These calculated values have been blurred a little, so none is exact

compound & symmetry & case & theory & remark & result \\
\hline
HfO2 & Pca21 & C on O's site next to Ta on Hf's site & approximate HSE06 & some electrons of C_O–Ta_Hf(-7) may be the host's own; C_O–Ta_Hf(-7) may not be converged; some electrons of Ta_Hf(-5) may be the host's own; Ta_Hf(-5) may not be converged & binding energy of the -7 complex -1.17 eV \\
alpha-GaN & - & one Mn atom in place of a host Ga atom with one Ca atom in place of a host Ga atom as its nearest neighbour & approximate HSE06 & - & ε(+1/0) referenced to the valence band edge 1.11 eV \\
silicon & - & gold at a silicon site paired with a germanium atom occupying a silicon site & approximate HSE06 & - & complex binding energy for total charge +1 0.56 eV \\
BN & F-43m & vacant N site directly beside Mg on the B sublattice & approximate HSE06 & v_N can rearrange into a lower defect & charge-conserving binding energy for Mg_B(-1) + v_N(0) → Mg_B–v_N(-1) 3.74 eV \\
wurtzite AlN & - & Zr-on-Al substitution as a nearest neighbour of a single Si atom replacing Al & approximate HSE06 & the host may rearrange around Si_Al–Zr_Al(-2) & defect-pair binding energy for Si_Al(-1) + Zr_Al(-1) → Si_Al–Zr_Al(-2) 1.84 eV \\
Ge & Fd-3m & C_Ge with a neighbouring V_Ge in charge state 0, diamond-cubic & approximate r2SCAN & The final single points moved r2SCAN's barrier by -0.16 eV, so it depends on the k-points, or on which electronic state a run finds; At the lowest form or the saddle a carrier is only weakly bound, and spreads over much of the supercell & migration barrier (in all three dimensions) 2.5 eV \\